ML estimates for possibly hypothetical materials (not first-principles results):

Calculations on rhombohedral K3S8Y3Zr in R-3m with ML-r2SCAN+rVV10 yield an electron mass (along c) of 1.44 m_e.
Calculations on cubic Ga3MnRh2Ru2 in Im-3m with ML-r2SCAN yield an interband ε2 (0.75 eV) of 30.1.
With ML-r2SCAN, we obtain for tetragonal IrRhZr2 in P4/mmm a mean sound speed of 1.90 km/s.
Calculations on InGa3N4 in P3m1 with ML-r2SCAN shifted to the HSE06 gap yield a refractive index at 589 nm (along c) of 2.53.
Calculations on tetragonal EuO6V3 in P42/nmc with ML-r2SCAN+U yield a largest atomic moment of 6.4 μB.
With ML-r2SCAN, we obtain for triclinic Al2Ga2K6O17Si4 in P-1 a Debye temperature of the mean phonon frequency of 796 K.
Calculations on P63/mcm Sc5Ge3(0001) on Pnma NdScO3(100) with ML-r2SCAN+rVV10 with HSE06 band edges (remark: this method failed a lab check; 4f levels left out) yield a hole barrier of 4.51 eV.
Calculations on orthorhombic Cr3HfMg5Sc3 in Fmmm with ML-r2SCAN yield a longitudinal sound speed of 4.97 km/s.
Calculations on rhombohedral CrHfMgO12P3 in R3c with ML-r2SCAN+U shifted to the HSE06 gap yield a refractive index at long wavelengths of 1.68.
With ML-r2SCAN+rVV10, we obtain for TiN(001) on TiC(001) (rock salt structure) (remark: this method failed a lab check) a contact angle of 100 degrees.
With ML-r2SCAN+U, we obtain for hexagonal MgO6PdTe in P63 a zero point energy of 77 meV/atom.
Calculations on substitutional magnesium on the gallium site (Mg_Ga) in cubic ordered Ga0.875Al0.125P in F-43m (in the growth that favours it most) with ML-r2SCAN with HSE06 band edges (remark: further charges may be stable) yield a formation energy with Fermi level at valence band top (charge -1) of 1.56 eV.